Surrogate-model predictions

crystal  method  remark  result
cubic SrF2(111) on orthorhombic TlI(010)  surrogate r²SCAN+rVV10  -  work of separation per unit area 0.25 J/m^2
hexagonal RhTe(10-10) on tetragonal PbTiO3(100)  surrogate r²SCAN+rVV10  this method failed a lab check: work of separation  work of separation per unit area 0.46 J/m^2
hexagonal Ti2GaC(0001) on orthorhombic BaAg2(011)  surrogate r²SCAN+rVV10  -  work of separation per unit area 2.13 J/m^2
cubic Pd16S7(110) on hexagonal V2GaC(0001)  surrogate r²SCAN+rVV10  -  work of separation per unit area 4.36 J/m^2
cubic ZnTe(111)B on orthorhombic BiF3(100)  surrogate r²SCAN+rVV10  -  work of separation per unit area 0.78 J/m^2
P63mc MoN(10-10) on P4/nmm ZrS(001)  surrogate r²SCAN+rVV10  -  work of separation per unit area 1.25 J/m^2
PdCoO2(01−12) covered by Li(110)  surrogate r²SCAN+rVV10  this method has passed no lab check, and failed one on pairs that react  interface separation energy 2.59 J/m^2
cubic SrO(100) on orthorhombic GeS(001)  surrogate r²SCAN+rVV10  -  work of separation per unit area 0.4 J/m^2
tetragonal Zr9S2(001) on tetragonal MoO2(001)  surrogate r²SCAN+rVV10  -  work of separation per unit area 4.02 J/m^2
tetragonal BaTiO3(110) on orthorhombic LaRhO3(100)  surrogate r²SCAN+rVV10  -  work of separation per unit area 3.15 J/m^2
Pm-3m YPt3(110) on I41/a BaAu2O4(110)  surrogate r²SCAN+rVV10  this method failed a lab check: work of separation  work of separation per unit area 2.44 J/m^2
hexagonal ScB2(10-11) on orthorhombic PtSi(100)  surrogate r²SCAN+rVV10  -  work of separation per unit area 3.14 J/m^2
orthorhombic TaNi3(010) on orthorhombic Na2PtO2(011)  surrogate r²SCAN+rVV10  this method failed a lab check: work of separation  work of separation per unit area 1.21 J/m^2
tetragonal Mo2B(211) on cubic BaZrO3(110)  surrogate r²SCAN+rVV10  this method failed a lab check: work of separation  work of separation per unit area 1.83 J/m^2
tetragonal Pd4Se(001) on hexagonal LaCu2(0001)  surrogate r²SCAN+rVV10  -  work of separation per unit area 3.74 J/m^2
cubic SrMg(100) on trigonal Li2ZrF6(10-10)  surrogate r²SCAN+rVV10  this method failed a lab check: work of separation  work of separation per unit area 0.37 J/m^2
cubic NdCd(111) on hexagonal Ti3AlC2(0001)  surrogate r²SCAN+rVV10  -  work of separation per unit area 3.04 J/m^2
I4/mcm V5Si3(110) on Pa-3 RuTe2(100)  surrogate r²SCAN+rVV10  this method failed a lab check: work of separation  work of separation per unit area 2.43 J/m^2
hexagonal Pd2Ge(11-21) on cubic Cu3Au(100)  surrogate r²SCAN+rVV10  -  work of separation per unit area 2.95 J/m^2
cubic ZrRh3(110) on tetragonal BaSrTi2O6(100) [perovskite (110)]  surrogate r²SCAN+rVV10  this method failed a lab check: work of separation  work of separation per unit area 1.96 J/m^2
monoclinic Nb6C5(110) on orthorhombic Ba2ZnSb2(110)  surrogate r²SCAN+rVV10  this method failed a lab check: work of separation  work of separation per unit area 1.54 J/m^2
cubic ThTe(110) on cubic ZnTe(110)  surrogate r²SCAN+rVV10  this method failed a lab check: work of separation  work of separation per unit area 0.87 J/m^2
hexagonal Sr(10-10) on cubic Ni3Si(100)  surrogate r²SCAN+rVV10  -  work of separation per unit area 2.48 J/m^2
cubic Ag(110) on hexagonal Y5Ge3(0001)  surrogate r²SCAN+rVV10  -  work of separation per unit area 2.38 J/m^2